Rb2CaCeS4 (P2/m) / ML-r2SCAN+rVV10 / gap to the next-higher conduction band in the same spin channel 0.00 eV